Estimates, from a fitted model

Columns: ML-estimated bandgap [eV]; ML-estimated Vickers hardness H_V [GPa]; ML-estimated Debye temperature [K]
NbO₂Se₂Sm = 1.49, 4.3, 276
Te₁₀Ge₆Pb = 0.62, 1.2, 156
BP0.9As0.1 = 2.10, 26, 908
Li₃SmSb₂ = 0.51, 2.8, 293
Zn0.1Mn2.9O4 [I41/amd] = 2.24, 7.5, 490
CsPbI₂.₁Br₀.₉ = 1.96, 0.44, 108
Sr₃Fe₁.₂Mn₀.₈O₅ = 1.88, 5.8, 389
AlSb₀.₇₄As₀.₂₆ = 1.59, 4.4, 314
ZrK1.25Ag0.75S3 = 1.81, 1.8, 243
SrMnAu₂O₅ = 1.38, 6.3, 306
TeSeO₅ = 3.55, 3.5, 281
RbPb1.9Mn0.1Br5 = 3.27, 0.34, 118
KIn3P2S10 = 2.90, 2.1, 223
Zn₃Ga₂N₄ = 2.27, 11, 511
Ca₄Tb₆O₁₃ = 5.17, 7.4, 412
ordered TlAl₀.₅Ga₀.₅Te₂ = 1.13, 1.1, 148
Ca₃MoN₄ = 2.66, 6.1, 427
DyZn4As2 [P42/mnm] = 0.44, 3.3, 283
Tm₂HfO₅ [No. 62] = 5.37, 9, 408
Ca2KTa3O10 [P21/m] = 3.94, 7.6, 407
Gd₃Fe₅O₁₁.₈₈Se₀.₁₂ [No. 230] = 2.06, 11, 493
KFe1.92V0.08EuO5 = 1.91, 6.8, 400
BaLa₂MgO₅ = 4.97, 7.2, 391
CsYS₂O₆ [No. 205] = 5.92, 2.9, 271
Rb₀.₉Tl₀.₁FeSe₂O₇ [No. 166] = 2.49, 3.4, 283
BaFSe₃ [No. 19] = 1.82, 1.5, 182
RbAgP₂O₆ = 4.37, 3.0, 281
Ge₀.₉₈Si₀.₀₂S = 1.64, 1.6, 272
CuPS = 1.25, 4.4, 354
Ta₂Pb₃.₉₂Ca₀.₀₈Se₆O₂₁ = 4.02, 2.4, 253
Mg₃B₇IO₁₃ = 7.12, 10, 705
Ga₁.₁₅In₀.₈₅Se₃ = 2.18, 3.0, 212